These calculated values have been blurred a little, so none is exact

Formula; Symmetry; System; Method; Remark; Result
cadmium telluride (CdTe); -; diffusion of Te-site Cl via Te vacancies, charge state +1; approximate DFT-HSE06; The lowest form's or the saddle's largest moves, in the smaller cell and then in HSE06, add up to over 0.8 Å, so HSE06's value is less sure; migration barrier in all three dimensions 1.47 eV
SiGe; F-43m; Sn_i diffusion, ordered zinc-blende, charge state 0; approximate DFT-HSE06; -; migration barrier in all three dimensions 0.94 eV
Ga2O3; C2/m; Sn migration by the interstitial mechanism, β-phase, charge +2; approximate DFT-HSE06; -; E_mig along [0 1 0] 1.5 eV
indium sesquioxide (In2O3); Ia-3; Si_i diffusion, bixbyite, charge state +4; approximate DFT-HSE06; -; migration barrier in all three dimensions 2.6 eV
boron arsenide (BAs); F-43m; diffusion of B-site Fe via B vacancies, zinc-blende, charge state -3, unpaired electrons: 1; approximate DFT-HSE06; "If the spin changes on the way, to 3 unpaired electrons, the barrier in r2SCAN could be as low as 2.51 eV; In HSE06 the form with 3 unpaired electrons is 0.38 eV lower, and its own barrier is 2.86 eV; In r2SCAN, in the smaller cell, this record's own spin lies at only 2.30 eV at the highest saddle of the path with 3 unpaired electrons"; migration barrier in all three dimensions 2.85 eV
magnesia (MgO); -; Pd_i diffusion, charge state 0; approximate DFT-r2SCAN; -; migration barrier in all three dimensions 0.79 eV
tungsten disulphide (WS2); P6_3/mmc; diffusion of S-site Cl via S vacancies, bulk 2H, charge state +1; approximate DFT-HSE06; At the highest saddle the closed shell isn't the lowest electronic state; Em (along [1 0 0] and possibly other directions) 3.61 eV
nickel (Ni); -; He_i diffusion; approximate DFT-r2SCAN; -; migration barrier in all three dimensions 0.18 eV
TiO2; I41/amd; W migration by the interstitial mechanism, anatase, charge +4; approximate DFT-HSE06; -; migration barrier in all three dimensions 1.97 eV
yttrium(III) oxide (Y2O3); Ia-3; diffusion of Y-site Si via Y vacancies, bixbyite, charge state -2; approximate DFT-r2SCAN; -; migration barrier in all three dimensions 2.81 eV
GaAs; F-43m; Si migration by the interstitial mechanism, zinc-blende, charge 0; approximate DFT-r2SCAN; -; migration barrier in all three dimensions 0.36 eV
zinc(II) selenide (ZnSe); -; diffusion of Zn-site Cu via Zn vacancies, charge state -2, unpaired electrons: 1; approximate DFT-r2SCAN; -; migration barrier in all three dimensions 1.08 eV
germanium oxide (GeO2); P3_121; F_i diffusion, α-quartz, charge state +1; approximate DFT-HSE06; -; E_mig along [0 0 1] 1.68 eV
hafnium dioxide (HfO2); P2_1/c; diffusion of Hf-site W via Hf vacancies, monoclinic, charge state -2; approximate DFT-r2SCAN; The r2SCAN search in the smaller supercell gave a path whose top lies 0.2 eV above this path's highest saddle in that same cell; E_mig along [0 0 1] 3.37 eV
molybdenum(IV) sulfide (MoS2); P6_3/mmc; N_i diffusion, bulk 2H, charge state -1; approximate DFT-r2SCAN; -; migration barrier within the (0 0 1) plane 2.43 eV
ZnO; P63mc; P migration by the interstitial mechanism, wurtzite, charge +5; approximate DFT-HSE06; "r2SCAN's barrier changed by +0.45 eV from the smaller supercell to the larger, so it may not be converged in the cell's size; In r2SCAN another form that isn't compact lies up to 0.2 eV below the one that the barrier counts from"; migration barrier in all three dimensions 2.93 eV
germanium (Ge); -; As_i diffusion, charge state +1; approximate DFT-HSE06; -; migration barrier in all three dimensions 0.37 eV
titanium (Ti); P6_3/mmc; diffusion of Ti-site Ga via Ti vacancies, hcp; approximate DFT-r2SCAN; -; migration barrier within the (0 0 1) plane 1 eV
elemental silver (Ag); -; diffusion of Ag-site Re via Ag vacancies; approximate DFT-r2SCAN; The lowest form has the vacancy as far from the guest as the definition allows, so they may repel, and be kept together only by the definition; migration barrier in all three dimensions 1.28 eV